| Formula | Space group | Method | Result |
|---|---|---|---|
| orthorhombic Ba3 La1 Sb4 Sc1 | Pnma, No. 62 | ML-HSEsol, of the electrons alone, at long wavelengths | optical refractive index 3.03 |
| tetragonal Sn1 Zn12 | I4/mmm, No. 139 | ML-r²SCAN | C13 64 GPa |
| Ra3TeSe3SO12 | P21 | ML-r2SCAN shifted to the HSE06 gap | estimated absorption edge offset above Eg 0.073 eV |
| CuInSe2 (110) with a TeO3 (01-12) overlayer | - | ML-r2SCAN+rVV10 | interfacial dipole shift 3.02 eV |
| rhombohedral Cu6 Ge1 | R-3m, No. 166 | ML-r²SCAN | absolute spin polarisation at the Fermi level 4.1 % |
| monoclinic Ca1 Fe1 Hf1 La1 O6 | Pc, No. 7 | ML-r2SCAN+U | minimum lattice contribution to the thermal conductivity 1.41 W/m·K |
| hexagonal Au6 Ca1 Sc1 | P-6m2, No. 187 | ML-r²SCAN | ε2 at 1 eV excluding the intraband (Drude) term 33.0 |
| tetragonal Au1 La2 | I4/mmm, No. 139 | ML-r²SCAN | reflectance at the dip minimum 58.8 % |